| Compound | Symmetry | Method | Remark | Result |
|---|---|---|---|---|
| monoclinic AgP3Se6 | C2 | ML-QSGW | - | predicted Eg 1.94 eV |
| (130) orthorhombic YCuTiS3 surface | Cmcm | an ML model of the study of adsorption in HSE06 (starting from r2SCAN's structures) | - | energy of adsorption of OH from the Heyd–Scuseria–Ernzerhof (HSE06) functional -0.64 eV |
| scandium(0001)/zinc tungstate (010) (wolframite type) interface | - | ML-r2SCAN+rVV10 with HSE06 band edges | - | ΦBn 0.45 eV |
| a-SiO2/(Be,Bi)Ox/a-HfO2 (Be:Bi = 50:50 in the interlayer) | - | ML-r2SCAN | a learned potential made the glass; this method failed a lab check; the HfO2 is largely crystalline | ΔVth -0.409 V |